Approximate values from a learned model for possibly hypothetical materials

| Compound | Method | Remark | Result |
|---|---|---|---|
| In0.1875Al0.8125As0.3125Sb0.6875/Al0.625Ga0.375As0.125Sb0.875 on ZnTe(001) | ML-HSE06+SOC | this method failed a lab check | conduction band offset ΔEc (positive if lower in In0.1875Al0.8125As0.3125Sb0.6875) 0.1 eV |
| GaP0.0625As0.9375/AlP0.875As0.125, strained to GaAs (001) | ML-HSE06+SOC | this method failed a lab check | conduction band offset ΔEc (positive if lower in GaAs0.9375P0.0625) -0.3 eV |
| Zn0.625Mg0.375S0.125Se0.875/Al0.4375In0.5625P, strained to Ge (110) | ML-HSE06+SOC | this method failed a lab check | conduction band offset ΔEc (positive if lower in Zn0.625Mg0.375S0.125Se0.875) 0.0 eV |
| Al0.125In0.875Sb/Hg0.375Cd0.625S0.6875Te0.3125, strained to GaSb (001) | ML-HSE06+SOC | this method failed a lab check | conduction band offset ΔEc (positive if lower in In0.875Al0.125Sb) -0.7 eV |
| Ge0.25Si0.75/Si0.28125Ge0.65625Sn0.0625, strained to InP (001) | ML-HSE06+SOC | this method failed a lab check | conduction band offset ΔEc (positive if lower in Si0.75Ge0.25) 0.4 eV |
| Hg0.3125Zn0.6875Se0.875Te0.125/Al0.8125Ga0.1875As0.4375Sb0.5625, strained to GaSb (110) | ML-HSE06+SOC | this method failed a lab check | conduction band offset ΔEc (positive if lower in Hg0.3125Zn0.6875Se0.875Te0.125) 1.2 eV |
| InAs0.1875P0.75Sb0.0625/In0.3125Al0.6875As on GaAs0.75Sb0.25(001) | ML-HSE06+SOC | this method failed a lab check | conduction band offset ΔEc (positive if lower in InAs0.1875P0.75Sb0.0625) 0.7 eV |
| Ga0.0625In0.9375P/In0.8125Al0.1875As0.75P0.25, strained to GaSb (110) | ML-HSE06+SOC | this method failed a lab check | conduction band offset ΔEc (positive if lower in In0.9375Ga0.0625P) 0.0 eV |